According to ML-r2SCAN meta-GGA, amorphous C29Fe55Ta16 at 1.984 g/cm³ (remark: a learned potential made the glass) has a low-frequency dielectric constant of 14.